Within ML-r²SCAN, non-crystalline SiTaON (20.5 at.% Si, 13.7 at.% Ta, 46.7 at.% O and 19.1 at.% N) (remark: a learned potential made the glass) is found to have a per-atom formation energy of -2.3 eV atom⁻¹.
Within ML-HSEsol, Cd27TeS26 (No. 216) is found to have an estimated energy band gap of 1.9 eV.
Within ML-r²SCAN, AlTeI (No. 58) is found to have an estimated energy band gap of 2.7 eV.
The (121) surface of Nd3YRe2C4 (Pnma) was studied in ML-GGA-PBEsol, where its workfunction equals 3.2 eV.
HfO2 (101) [P42/nmc]/SrF2 (111) [Fm-3m] was studied in ML-r²SCAN+rVV10 with HSE06 band edges, where its VBO (HfO2 − SrF2) equals 2.5 eV.
the CaAg (111) [Cmcm]/Si (111) [Fd-3m] interface was studied in ML-r²SCAN+rVV10 (remark: this method failed a lab check), where its work of separation equals 2.3 J/m2.
Within ML-r²SCAN, the (11-1) surface of Ag8Mg15Ga8SeS32 (P1) is found to have a specific surface energy of 0.5 J/m2.
The (010) face of K2Cu2ZrTe4 (No. 21) was studied in ML-r²SCAN+rVV10, where its VBM depth below vacuum equals 2.5 eV.